Estimates from a network trained on simulations for possibly hypothetical materials (not simulated directly):

amorphous Ni-Ta-Si-Ir (25 at.% Ta, 7 at.% Si and 6 at.% Ir, balance Ni)
functional: ML-DFT (r2SCAN)
remark: a learned potential made the glass; the modulus is about 15% above a fully relaxed glass's
Young's modulus: 154 GPa

amorphous S-Hf-Ge (8 at.% Hf and 4 at.% Ge, balance S)
functional: ML-r²SCAN+rVV10
remark: a learned potential made the glass
Young's modulus: 13.1 GPa

amorphous Ti88Si8Ta4 oxide
functional: ML-r²SCAN+rVV10
remark: a learned potential made the glass
Young's modulus: 116 GPa

amorphous sodium aluminum oxide (Na₀.₇₃Al₀.₂₇O₀.₇₇)
functional: ML-r²SCAN+rVV10
remark: a learned potential made the glass
Young's modulus: 53 GPa

amorphous Te-Ag-Ge (25 at.% Ag and 7 at.% Ge, balance Te)
functional: ML-r²SCAN+rVV10
remark: a learned potential made the glass
Young's modulus: 30.9 GPa

amorphous Zr-B-Co (16 at.% B and 10 at.% Co, balance Zr)
functional: ML-DFT (r2SCAN)
remark: a learned potential made the glass; the modulus is about 15% above a fully relaxed glass's
Young's modulus: 83 GPa

amorphous tin magnesium lead oxide (Sn₀.₇₉Mg₀.₁₂Pb₀.₀₉O₁.₇₉)
functional: ML-r²SCAN+rVV10
remark: a learned potential made the glass
Young's modulus: 114 GPa

amorphous tellurium indium oxide (Te₀.₅₉In₀.₄₁O₁.₇₉₅)
functional: ML-r²SCAN+rVV10
remark: a learned potential made the glass
Young's modulus: 55 GPa